Machine-learning estimates, not calculations

Within estimated HSE06, an extra H atom between lattice sites adjacent to the In_Ge substitutional defect in zinc-blende SiGe (space group F-43m) (an ordered alloy) is found to have a binding energy of the pair in charge state 0 of 0.72 eV.
The N interstitial and substitutional C on the Si site side by side in α-quartz SiO2 (space group P3221) was studied in estimated HSE06, where its binding energy in the neutral charge state equals 1.27 eV.